# Output of a DFT surrogate for known or invented materials (not first-principles results)

| Compound | Space group | Theory | Predicted energy band gap [eV] |
|---|---|---|---|
| SrGa$_6$Si$_2$ | P4/mmm | ML-DFT-HSE06 | 0.00 |
| Ba$_3$Al$_2$Sn$_4$ | Pmm2 | ML-DFT-HSE06 | 0.00 |
| MgCd$_4$O$_5$ | I$\bar{4}$ | ML-DFT-HSE06 | 1.59 |
| Tl₂YbSb₄O₁₂ | I4̄ | ML-DFT-HSE06 | 0.05 |